Machine-learning estimates, not calculations

monoclinic ZrO2 (space group P21/c), C on Zr's site next to interstitial Fe by estimated HSE06 (remark: shallow levels aren't counted) => (+/0) level relative to the valence band maximum 3.36 eV
fluorite-type calcium fluoride, Ga interstitial migration, q = -1 by ML-r2SCAN => migration barrier 0.76 eV
zinc-blende boron nitride, complex of interstitial Co and C incorporated on the N sublattice by estimated HSE06 => E_bind for (C(N)–Co(i))[0] from C(N)[-] + Co(i)[+] (> 0 is attractive) 1.47 eV
alpha-aluminium oxide, complex of W incorporated on the Al sublattice and Ca incorporated on the Al sublattice by estimated HSE06 (remark: shallow levels aren't counted) => (-/2-) level relative to the valence band maximum 6.97 eV
wurtzite aluminum nitride, complex of Lu incorporated on the Al sublattice and As incorporated on the N sublattice by ML-predicted HSE06 => E_bind for (As(N)–Lu(Al))[0] from As(N)[0] + Lu(Al)[0] (> 0 is attractive) -0.18 eV
orthorhombic HfO2 (hafnium dioxide) (space group Pca21), complex of interstitial Cr and the O vacancy by ML-HSE06 (remark: shallow levels aren't counted) => (5+/4+) level relative to the valence band maximum 1.59 eV
3C-silicon carbide, migration of the I(Si)–V(Si) pair, q = +1 by surrogate HSE06 => migration barrier 5.86 eV
tetragonal ZrSiO4 (zirconium orthosilicate) (space group I41/amd), complex of N incorporated on the O sublattice and Ca incorporated on the Si sublattice by estimated HSE06 => E_bind for (Ca(Si)–N(O))[+] from Ca(Si)[0] + N(O)[+] (> 0 is attractive) 2.96 eV
hexagonal lanthanum(III) oxide, migration of the C(O)–V(O) pair, q = +2 by ML-predicted r2SCAN => migration barrier 0.98 eV
wurtzite zinc(II) oxide (space group P63mc), complex of C incorporated on the O sublattice and Al incorporated on the Zn sublattice by ML-predicted HSE06 => E_bind for Fermi energy at the conduction band edge (> 0 is attractive) 0.72 eV
zinc-blende ZnTe, complex of Li incorporated on the Zn sublattice and Ag incorporated on the Zn sublattice by ML-estimated HSE06 => E_bind for (Ag(Zn)–Li(Zn))[0] from Ag(Zn)[0] + Li(Zn)[-] + h⁺ (> 0 is attractive) 0.18 eV
beta-gallia, complex of Hf incorporated on the Ga sublattice and As incorporated on the O sublattice by ML-predicted HSE06 => E_bind for (As(O)–Hf(Ga))[0] from As(O)[-] + Hf(Ga)[+] (> 0 is attractive) 0.21 eV
zinc-blende ZnS, Al interstitial migration, q = +1 by estimated r2SCAN => migration barrier 1.08 eV
monoclinic HfZrO4 (HZO) (space group Pc), complex of Ta incorporated on the Hf sublattice and C incorporated on the Hf sublattice, alloy in an ordered configuration by ML-HSE06 (remark: shallow levels aren't counted) => (2+/+) level relative to the valence band maximum 0.81 eV
rhombohedral LaAlO3 (space group R-3c), Mg on Al's site next to W on Al's site by ML-HSE06 => E_bind for (Mg(Al)–W(Al))[-] from Mg(Al)[-] + W(Al)[0] (> 0 is attractive) 0.11 eV
diamond-cubic germanium, complex of interstitial Ge and substitutional vanadium by estimated HSE06 (remark: shallow levels aren't counted) => (+/-) level relative to the valence band maximum 0.63 eV
cubic C (carbon) (space group Fd-3m), complex of interstitial C and substitutional Au by ML-estimated HSE06 => E_bind for (Au(C)–C(i))[+] from Au(C)[0] + C(i)[+] (> 0 is attractive) 5.39 eV
wurtzite GaN (space group P63mc), Hf on Ga's site next to interstitial Li by ML-estimated HSE06 => E_bind for Fermi energy at mid-gap (> 0 is attractive) -0.39 eV
c-silicon, complex of interstitial Cl and substitutional Pd by ML-estimated HSE06 (remark: shallow levels aren't counted) => (0/-) level relative to the valence band maximum 0.98 eV
alpha-quartz silicon dioxide, complex of Sr incorporated on the Si sublattice and Al incorporated on the Si sublattice by ML-estimated HSE06 => E_bind for (Al(Si)–Sr(Si))[2+] from Al(Si)[0] + Sr(Si)[2+] (> 0 is attractive) 1.56 eV
Cu2O (space group Pn-3m), Zr migration by the interstitial mechanism, cuprite, charge 0 by surrogate r2SCAN => migration barrier 0.56 eV
alpha-quartz GeO2 (space group P3121), As on O's site next to Hf on Ge's site by surrogate HSE06 (remark: shallow levels aren't counted) => (0/-) level relative to the valence band maximum 3.45 eV
wurtzite beryllia, migration of the N(O)–V(O) pair, q = 0 by estimated r2SCAN => migration barrier 3.98 eV
2H-molybdenum(IV) sulfide (space group P63/mmc), complex of interstitial Be and Nb incorporated on the Mo sublattice by ML-predicted HSE06 (remark: shallow levels aren't counted) => (+/0) level relative to the valence band maximum 1.37 eV